ML-r2SCAN gives Ga3La2Pt3 (Pbam) an ε″ (interband, 1 eV) of 35. ML-r2SCAN gives RhPd2In3 (P4/mmm) an ε″ (interband, 1 eV) of 14. ML-r2SCAN predicts that Au5Fe4Zn (P4/mmm) has an ε″ (interband, 1 eV) of 31. ML-r2SCAN gives IrNbP2Sr (I-4m2) an ε″ (interband, 1 eV) of 16. ML-r2SCAN gives Ge2Ir3Yb (P4/mmm) an ε″ (interband, 1 eV) of 27. ML-r2SCAN gives Al7Ca2In (P-4m2) an ε″ (interband, 1 eV) of 20. ML-r2SCAN predicts that BaSi3V (P63/mmc) has an ε″ (interband, 1 eV) of 19. ML-r2SCAN gives Mg2PdSn2 (I41/amd) an ε″ (interband, 1 eV) of 30. ML-r²SCAN+rVV10 predicts that Ge3S2Se (P-3m1) has an ε″ (interband, 1 eV) of 12. ML-r2SCAN gives LaGeTa2 (Cmcm) an ε″ (interband, 1 eV) of 27. ML-r2SCAN gives Ge10PtY2 (I4/mmm) an ε″ (interband, 1 eV) of 42. ML-r2SCAN gives AgPtSr (P-6m2) an ε″ (interband, 1 eV) of 4.7. ML-r2SCAN predicts that VPtCo3 (P222) has an ε″ (interband, 1 eV) of 54. ML-r2SCAN predicts that AgCd3EuGa3La9 (Cmc21) has an ε″ (interband, 1 eV) of 42. ML-r2SCAN predicts that Te7Ti16 (I-43m) has an ε″ (interband, 1 eV) of 41. ML-r2SCAN gives In2NiPt9 (Pmm2) an ε″ (interband, 1 eV) of 53.